a-Si$_{27}$La$_{8.5}$O$_{60}$N$_{4.5}$ by an ML model of a learned potential => density 3.3 g/cm³
orthorhombic Lu$_{2}$Ti$_{4}$Ga$_{3}$N$_{3}$ (space group Cmcm, #63) by ML-r2SCAN meta-GGA => bulk modulus 149 GPa
C16H12BClN2 (space group P21) by ML-r2SCAN+rVV10 => hole mass 7 m_e
orthorhombic VTe$_{5}$ (space group Cmcm, #63) by ML-r2SCAN meta-GGA => formation energy -0.2 eV per atom
CsVN2 (space group I-42d), (101) surface by ML-r2SCAN+rVV10 => ionization energy 2.6 eV
Ni(001) on HfGeO4(001) (scheelite structure) by ML-r2SCAN+rVV10 with HSE06 band edges => electron barrier 2.1 eV
orthorhombic CaZrAs (space group Cmcm, #63) by ML-r2SCAN+rVV10 => formation energy -1.0 eV per atom
cubic BaSrMn$_{3}$ZnF$_{12}$ (space group P2$_{1}$3, #198) by ML-r2SCAN+U => bulk modulus 73 GPa
a-Hf$_{20.1}$Ga$_{7.6}$Sn$_{6.9}$O$_{65.4}$ by ML-r2SCAN meta-GGA (remark: a learned potential made the glass) => static dielectric constant 16
CuGa3O6 (space group Pc) by ML-r2SCAN+rVV10 => formation energy -1.8 eV per atom
Al, dilute limit of Zn doping by ML-r2SCAN meta-GGA => heat of solution from its element 0.2 eV
Na4Pb2Si3O12 (space group R-3c), neutral O vacancy, O-rich by ML-PBE0 => formation energy 2.4 eV
Th4PdAu (space group I422), Th and Au on each other's sites, charge: 0 by ML-r2SCAN meta-GGA => energy to exchange two nearby atoms 1.5 eV
Sm2Y4Mg2CO13 (space group P21), (10-1) surface by ML-r2SCAN meta-GGA => surface energy 1.2 J/m²
AgMg2AlSe4 (space group I-42m), (001) surface, from the bulk band edges by ML-r2SCAN meta-GGA => ionization energy 7.2 eV
monoclinic InB$_{3}$N$_{4}$ (space group Cm, #8), Si at the B position (SiB) by ML-r2SCAN with HSE06 band edges (remark: further charges may be stable) => transition level above valence band (+1/0) 3.1 eV
AgMgGaSe3 (space group Cc) by ML-r2SCAN+rVV10 (remark: without LO-TO splitting) => highest zone-center phonon 308 cm⁻¹
NbCa (space group P63/mmc) by ML-r2SCAN meta-GGA => plasma frequency 3.3 eV
K5RbCd2Rh3F19 (space group R-3m) by ML-r2SCAN meta-GGA (remark: without LO-TO splitting) => highest zone-center phonon 588 cm⁻¹
trigonal SnAs$_{4}$Se$_{7}$ (space group P-3m1, #164) by ML-r2SCAN meta-GGA (remark: without LO-TO splitting) => highest zone-center phonon 238 cm⁻¹
orthorhombic VCoB$_{2}$ (space group Amm2, #38) by ML-r2SCAN meta-GGA => bulk modulus 285 GPa
tetragonal Hf$_{12}$Nb$_{4}$ReOs$_{3}$O$_{14}$ (space group P4/mmm, #123) by ML-r2SCAN meta-GGA => shear modulus 128 GPa
Sr2Ni5Si4 (space group C2/m) by ML-r2SCAN meta-GGA => bulk modulus 84 GPa
amorphous Be0.5Sc0.5O0.76N0.33 on 4H-SiC by ML-r2SCAN with hybrid band edges (remark: a learned potential made the glass; this method failed a lab check) => electron barrier 0.5 eV